{"compound": "Ba2As2O5", "space_group": "Pnma", "method": "ML-HSE06 hybrid DFT", "predicted band gap [eV]": 4.1}
{"compound": "monoclinic SrV2O6 (strontium metavanadate)", "space_group": "C2/c", "method": "ML-G0W0 with spin-orbit coupling", "predicted band gap [eV]": 5.7}
{"compound": "Cs4K2Ca2F11", "space_group": "P4mm", "method": "ML-HSE06 hybrid DFT", "predicted band gap [eV]": 0.0}
{"compound": "trigonal Dy5Mo(BO3)6", "space_group": "P-3", "method": "ML-HSE06 hybrid DFT", "remark": "4f levels left out", "predicted band gap [eV]": 4.1}
{"compound": "hexagonal Na2HTaNb2O6", "space_group": "P63/mmc", "method": "ML-HSE06 hybrid DFT", "predicted band gap [eV]": 2.2}
{"compound": "orthorhombic CuBeSi2N4", "space_group": "Pmc21", "method": "ML-HSE06 hybrid DFT", "predicted band gap [eV]": 0.6}
{"compound": "monoclinic Sr4HfPo3O12", "space_group": "P21/c", "method": "ML-HSE06 hybrid DFT", "predicted band gap [eV]": 2.9}
{"compound": "orthorhombic HfHF3", "space_group": "Ima2", "method": "ML-HSE06 hybrid DFT", "predicted band gap [eV]": 6.7}
{"compound": "monoclinic Y4NiSeS2", "space_group": "P2/m", "method": "ML-HSE06 hybrid DFT", "predicted band gap [eV]": 0.0}
{"compound": "orthorhombic yttrium indium telluride YInTe2", "space_group": "Pmmn", "method": "ML-HSE06 hybrid DFT", "predicted band gap [eV]": 0.2}
{"compound": "rhombohedral barium osmium chloride BaOsCl6", "space_group": "R-3m", "method": "ML-HSE06 hybrid DFT", "predicted band gap [eV]": 1.6}
{"compound": "BeCdSeS", "space_group": "Pm", "method": "ML-HSE06 hybrid DFT", "predicted band gap [eV]": 2.9}
{"compound": "monoclinic silver copper fluoride AgCu3F9", "space_group": "P21/m", "method": "ML-HSE06 hybrid DFT", "predicted band gap [eV]": 0.7}
{"compound": "monoclinic NaCe2Hf2Tl3S11", "space_group": "C2/c", "method": "ML-HSE06 hybrid DFT", "predicted band gap [eV]": 1.0}
{"compound": "CoTe2O5", "space_group": "Pbcn", "method": "ML-HSE06 hybrid DFT", "predicted band gap [eV]": 3.2}
{"compound": "triclinic Er8Sc2Ge2Mo7Se14S18", "space_group": "P-1", "method": "ML-G0W0@HSE06 with spin-orbit coupling", "remark": "4f levels left out", "predicted band gap [eV]": 1.4}
{"compound": "triclinic Mg5Fe2Ge3Rh6C4", "space_group": "P1", "method": "ML-HSE06 hybrid DFT", "predicted band gap [eV]": 0.0}
{"compound": "Cu6AlO8Cl", "space_group": "R-3m", "method": "ML-HSE06 hybrid DFT", "predicted band gap [eV]": 0.0}
{"compound": "tetragonal Mn2MgSiS4", "space_group": "I-4", "method": "ML-HSE06+D3", "predicted band gap [eV]": 2.4}
{"compound": "triclinic Y2SeTe2", "space_group": "P1", "method": "ML-HSE06 hybrid DFT", "predicted band gap [eV]": 1.5}
{"compound": "monoclinic Sr5BaSn2Se4O4", "space_group": "Cm", "method": "ML-HSE06 hybrid DFT", "predicted band gap [eV]": 1.8}
{"compound": "cubic thallium bismuth silicide Tl4BiSi3", "space_group": "P-43m", "method": "ML-HSE06+D3", "predicted band gap [eV]": 0.0}
{"compound": "trigonal calcium magnesium manganese fluoride CaMgMnF6", "space_group": "P-31c", "method": "ML-HSE06 hybrid DFT", "predicted band gap [eV]": 6.0}
{"compound": "tetragonal Na2RaSiO4", "space_group": "I-42m", "method": "ML-HSE06 hybrid DFT", "predicted band gap [eV]": 5.2}